Estimates, from a fitted model

The ML-estimated elastic stiffness c_12 of CeCo3NiB at room temperature is 187 gigapascals.
Example 2.3. SrAl2Co6C5 has an ML-estimated elastic constant C12 of 167 GPa.